Estimated by a model fitted to DFT

orthorhombic TiGe₂(010) grown on tetragonal Zr₂Ni(110) by ML-r2SCAN+rVV10 => separation work 3.87 J m-2
tetragonal MoSi₂(001) grown on cubic YMg(110) by ML-r2SCAN+rVV10 => separation work 3.28 J m-2
P4/nmm ZrSiSe(001) on Pm-3n V3Sb(111) by ML-r2SCAN+rVV10 => separation work 1.57 J m-2
Fm-3m SnTe(111) on I4/mcm TlSe(100) by ML-r2SCAN+rVV10 => separation work 0.34 J m-2